Properties predicted by machine learning for materials that may not exist:

[ML-DFT-r2SCAN] amorphous Ga0.55Si0.28Zr0.17O1.725 (remark: a learned potential made the glass): static dielectric constant = 10
[ML-DFT-r2SCAN] amorphous Al0.8Y0.2O1.5 (remark: a learned potential made the glass): static dielectric constant = 10
[ML-DFT-r2SCAN] amorphous In0.21Ge0.17Te0.15Se0.47 (remark: a learned potential made the glass): static dielectric constant = 17
[ML-DFT-r2SCAN] amorphous ZrAlTaSiOxNy (Zr:Al:Ta:Si = 75:11:7:7, O:N = 55:45) (remark: a learned potential made the glass): static dielectric constant = 25
[ML-DFT-r2SCAN] amorphous Si72Mg28 oxynitride with 43% N (remark: a learned potential made the glass): static dielectric constant = 8
[ML-DFT-r2SCAN] amorphous Al0.52Si0.29La0.19O1.645 (remark: a learned potential made the glass): static dielectric constant = 10
[ML-DFT-r2SCAN] amorphous Sn0.82Ba0.07Al0.06Si0.05O1.9 (remark: a learned potential made the glass): static dielectric constant = 14
[ML-DFT-r2SCAN] amorphous W0.67Ta0.27Hf0.06O2.805 (remark: a learned potential made the glass): static dielectric constant = 13
[ML-DFT-r2SCAN] amorphous Sn0.62Zr0.28Si0.1O2 (remark: a learned potential made the glass): static dielectric constant = 15
[ML-DFT-r2SCAN] amorphous La0.73Ti0.27O1.635 (remark: a learned potential made the glass): static dielectric constant = 25
[ML-DFT-r2SCAN] amorphous B0.63Si0.34Al0.03O1.67 (remark: a learned potential made the glass): static dielectric constant = 3.6
[ML-DFT-r2SCAN] amorphous Al0.59Ti0.36Zr0.05O1.705 (remark: a learned potential made the glass): static dielectric constant = 15
[ML-DFT-r2SCAN] amorphous LaAlOxNy (La:Al = 66:34, O:N = 69:31) (remark: a learned potential made the glass): static dielectric constant = 23
[ML-DFT-r2SCAN] amorphous Zn0.47Sn0.41Zr0.12O1.53 (remark: a learned potential made the glass): static dielectric constant = 16
[ML-DFT-r2SCAN] amorphous Ge0.29Te0.15Se0.56 (remark: a learned potential made the glass): static dielectric constant = 10
[ML-DFT-r2SCAN] amorphous Sb0.79H0.21 (mass density 2.270 g cm⁻³) (remark: a learned potential made the glass): static dielectric constant = 25